According to ML-r2SCAN with HSE06 band edges, molybdenum replacing aluminum (Mo_Al) in Ca3Al2As4 (space group #15) (Δμ at the growth limit of lowest defect ΔHf) (remark: further charges may be stable) has a formation energy with the Fermi level at midgap of 1.5 eV.
At the ML model of the study of a defect (r2SCAN, against HSE06's band edges, with one trapped carrier's self-interaction removed) level, an interstitial sodium atom (Na_i) in ZnV2O6 (space group #60) (remark: further charges may be stable) shows a defect formation energy for a midgap Fermi level, minimized over the allowed atomic chemical potentials of 1.9 eV.
At the ML model of the study of a defect (r2SCAN, against HSE06's band edges) level, nitrogen replacing oxygen (N_O) in Ba7W4O19 (space group #12) (remark: further charges may be stable) shows a defect formation energy for a midgap Fermi level, minimized over the allowed atomic chemical potentials of 1.7 eV.
According to ML-r2SCAN with HSE06 band edges, carbon replacing oxygen (C_O) in BiSbO4 (space group #15) (Δμ at the growth limit of lowest defect ΔHf) (remark: further charges may be stable) has a formation energy with the Fermi level at midgap of 4.9 eV.
At the ML-r2SCAN+rVV10 with HSE06 band edges level, Br on S's site in K2AgSbS4 (space group Pnn2) (in the growth that favours it most) (remark: further charges may be stable) shows a formation energy with the Fermi level at midgap of 1.3 eV.
According to ML-r2SCAN with HSE06 band edges, a native selenium interstitial (Se_i) in ordered In0.5Al0.5Se (space group #122) (Δμ at the growth limit of lowest defect ΔHf) (remark: further charges may be stable) has a formation energy with the Fermi level at midgap of 1.5 eV.
At the ML model of the study of a defect (r2SCAN, against HSE06's band edges) level, a lithium vacancy (V_Li) in Cs2LiAlAsP (space group #55) (remark: further charges may be stable) shows a defect formation energy for a midgap Fermi level, minimized over the allowed atomic chemical potentials of 0.3 eV.
According to an ML model of the study of a defect (r2SCAN, against HSE06's band edges), aluminum replacing silicon (Al_Si) in NiSi64 (space group #166) (remark: further charges may be stable) has a defect formation energy for a midgap Fermi level, minimized over the allowed atomic chemical potentials of 0.6 eV.
At the ML-r2SCAN+rVV10 with HSE06 band edges level, an interstitial hydrogen atom (H_i) in Cu2HgSiTe4 (space group #121) (Δμ at the growth limit of lowest defect ΔHf) (remark: further charges may be stable) shows a formation energy with the Fermi level at midgap of 1.7 eV.
At the ML-r2SCAN+rVV10 with HSE06 band edges level, zinc on the selenium site (Zn_Se) in Zn3Se2Cl2 (space group #199) (Δμ at the growth limit of lowest defect ΔHf) (remark: further charges may be stable) shows a formation energy with the Fermi level at midgap of 2.2 eV.
At the ML-r2SCAN+rVV10 with HSE06 band edges level, a cesium vacancy (V_Cs) in AgCsGeSe4 (space group #82) (Δμ at the growth limit of lowest defect ΔHf) (remark: further charges may be stable) shows a formation energy with the Fermi level at midgap of 0.6 eV.
According to ML-r2SCAN with HSE06 band edges, phosphorus replacing oxygen (P_O) in LaCuO2 (space group #166) (Δμ at the growth limit of lowest defect ΔHf) (remark: further charges may be stable) has a formation energy with the Fermi level at midgap of 6.1 eV.
At the ML-r2SCAN+rVV10 with HSE06 band edges level, a cadmium vacancy (V_Cd) in ordered Mg0.25Hg0.25Cd0.5Se (space group #121) (Δμ at the growth limit of lowest defect ΔHf) (remark: further charges may be stable) shows a formation energy with the Fermi level at midgap of 1.8 eV.
At the ML-r2SCAN with HSE06 band edges level, sulfur replacing oxygen (S_O) in Rb4UO5 (space group #87) (Δμ at the growth limit of lowest defect ΔHf) (remark: further charges may be stable) shows a formation energy with the Fermi level at midgap of 1.5 eV.
According to ML-r2SCAN+rVV10 with HSE06 band edges, Cr on Cu's site in BaCu2GeSe4 (space group P3121) (in the growth that favours it most) (remark: further charges may be stable) has a formation energy with the Fermi level at midgap of 1.4 eV.
At the ML-r2SCAN with HSE06 band edges level, nitrogen replacing carbon (N_C) in LiCa2C3H (space group #127) (Δμ at the growth limit of lowest defect ΔHf) (remark: further charges may be stable) shows a formation energy with the Fermi level at midgap of 0.5 eV.
According to an ML model of the study of a defect (r2SCAN, against HSE06's band edges), an interstitial hydrogen atom (H_i) in ZnBeO2 (space group #33) (remark: further charges may be stable) has a defect formation energy for a midgap Fermi level, minimized over the allowed atomic chemical potentials of 1.3 eV.
According to ML-r2SCAN with HSE06 band edges, La on Sr's site in Sr2ScGaO5 (space group Ima2) (in the growth that favours it most) (remark: further charges may be stable) has a formation energy with the Fermi level at midgap of -0.6 eV.
At the ML-r2SCAN with HSE06 band edges level, an interstitial carbon atom (C_i) in Li2PbMg3O6 (space group #12) (Δμ at the growth limit of lowest defect ΔHf) (remark: further charges may be stable) shows a formation energy with the Fermi level at midgap of 4.4 eV.
According to ML-r2SCAN+rVV10 with HSE06 band edges, an interstitial hydrogen atom (H_i) in Sr3AlP3 (space group #64) (Δμ at the growth limit of lowest defect ΔHf) (remark: further charges may be stable) has a formation energy with the Fermi level at midgap of 0.9 eV.
According to ML-r2SCAN with HSE06 band edges, an interstitial hydrogen atom (H_i) in ordered ZnSe0.25S0.75 (space group #215) (Δμ at the growth limit of lowest defect ΔHf) (remark: further charges may be stable) has a formation energy with the Fermi level at midgap of 2.0 eV.
According to ML-r2SCAN+rVV10 with HSE06 band edges, fluorine replacing selenium (F_Se) in CaYCuTeSe2 (space group #63) (Δμ at the growth limit of lowest defect ΔHf) (remark: further charges may be stable) has a formation energy with the Fermi level at midgap of 1.9 eV.
At the ML-r2SCAN with HSE06 band edges level, a tin vacancy (V_Sn) in MgSnP2 (space group #115) (Δμ at the growth limit of lowest defect ΔHf) (remark: further charges may be stable) shows a formation energy with the Fermi level at midgap of 2.4 eV.
At the ML model of the study of a defect (r2SCAN+rVV10, against HSE06's band edges) level, Li on Mg's site in MgBeSn2As4 (space group I-4) (remark: further charges may be stable) shows a defect formation energy for a midgap Fermi level, minimized over the allowed atomic chemical potentials of 0.4 eV.